ML-DFT-r2SCAN gives CoGeMg (space group Pmmm, #47) a plasma frequency of 3.25 eV.
ML-DFT-r2SCAN gives Ti3Pt5 on Ga2AsP(001) an interface energy of 0.92 J/m².
ML-DFT-r2SCAN gives the YPt3–diamond (111) interface an interface energy of 3.62 J/m².
ML-DFT-r2SCAN predicts that amorphous SiBaOx (Si:Ba = 93:7) (remark: a learned potential made the glass) has a static dielectric constant of 4.71.
ML-DFT-r2SCAN gives dilute-limit Ni incorporation in W a heat of solution from its element of 1.28 eV.
ML-r2SCAN+rVV10 gives CrRb2Se2 (space group Ibam, #72) (evaluated at temperature T = 300 K) an isotopically pure lattice thermal conductivity of 1.15 W/(m K).
ML-DFT-r2SCAN predicts that the CoAl–GaN (0001) interface has an interface energy of 1.31 J/m².
ML-HSE06 + spin-orbit coupling predicts that a GaSb/In0.0625Al0.6875Ga0.25Sb heterostructure, (110) orientation, at the in-plane lattice constant of GaSb (remark: this method failed a lab check) has a hole barrier from the first layer into the second of 0.26 eV.
ML-r2SCAN+rVV10 predicts that Bi2CoF12 (space group P-1, #2) has a hole mass of 25.9 m_e.
ML-r2SCAN+rVV10 with HSE06 band edges gives Fm-3m Au(111) on F-43m SiGe(110) (remark: this method failed a lab check) an electron barrier of 0.82 eV.
ML-DFT-HSE06 gives Sr6Mg3Sn9Ir4Pt2 (space group Pmm2) a predicted band gap of 0.00 eV.
ML-r2SCAN+rVV10 with HSE06 band edges gives a HgCdTe2 (100) [P-4m2] [zincblende (110)]/InP (111)A [F-43m] heterostructure, lattice match 3 a valence offset (film less substrate) of 0.36 eV.
ML-r2SCAN+rVV10 predicts that I4InLiO12 (space group P-1, #2) has a bulk modulus of 39.5 GPa.
ML-RPBE gives a (111)-oriented surface of BiRh4Sn (space group Pmn2_1, #31) an adsorption energy of H by RPBE of -0.58 eV.
ML-DFT-r2SCAN gives Ag5O4Sb (space group C2/m, #12) a plasma frequency of 2.76 eV.
ML-DFT-r2SCAN predicts that Ba3NNb5O14 (space group P2, #3) has a mean electron effective mass of 0.97 m_e.
ML-r2SCAN+rVV10 gives the single-layer GaTe/Fe (110) interface a unrelaxed work of separation of 1.20 J/m².
ML-r2SCAN+rVV10 predicts that TiAl(101) on KBr(110) (rock salt structure) (remark: this method failed a lab check) has a work of separation of 0.48 J/m².
ML-DFT-r2SCAN predicts that a (01-12)-oriented surface of BaC2N2O2 (space group R-3c, #167) has an ionization energy of 5.86 eV.
ML-RPBE gives a (100)-oriented surface of NiRh2Ta2 (space group Cmc2_1, #36) an adsorption energy of OH by RPBE of -1.26 eV.
ML-DFT-r2SCAN gives Sc7Ta23VCo21Sn15 (space group Pm) a shear modulus of 85 GPa.
ML-DFT-HSE06 predicts that amorphous Si0.62Y0.19Sr0.19Ox (remark: a learned potential made the glass) has a predicted gap with tail states of 5.63 eV.
ML-r2SCAN, quasi-harmonic to first order gives Na5Ho4Ge4O16F (space group I-4) a mean linear thermal expansion at 300 K by r2SCAN of 11.7 10⁻⁶/K.
ML-DFT-r2SCAN gives Hf4TaAg2AsO14 (space group C2/c) a static dielectric constant of 28.3.
an ML model of a learned potential gives amorphous Si59Al36Y5 oxynitride with 33% N a density of 2.89 g/cm³.
ML-DFT-HSE06 gives O6Tl2W (space group P321, #150) a predicted band gap of 2.36 eV.
ML-r2SCAN+rVV10 with HSE06 band edges gives P63mc BeO(10-10) on R-3c Al2O3(01-12) a valence offset (film less substrate) of -0.04 eV.
ML-DFT-r2SCAN predicts that AlBBaO4 (space group P2_1/c, #14) has a mean electron effective mass of 0.51 m_e.
ML-r2SCAN and r2SCAN+rVV10 predicts that GaNO4 (space group Pcca, #54) has a static dielectric constant of 6.7.
ML-DFT-r2SCAN predicts that amorphous Sb68Sr32 oxynitride with 35% N (remark: a learned potential made the glass) has a formation energy of -1.56 eV/atom.
ML-r2SCAN+rVV10 predicts that the CaO2 (001) [I4/mmm]/AgAlTe2 (101) [I-42d] interface (remark: this method failed a lab check) has a work of separation of 0.74 J/m².
ML-DFT-HSE06 predicts that Br6RbTi2 (space group P-31m, #162) has a predicted band gap of 0.98 eV.